# Surrogate-model predictions for known or invented materials

When TiB on diamond(001) is calculated with ML-DFT (r2SCAN), the interface energy is 3.4 J/m².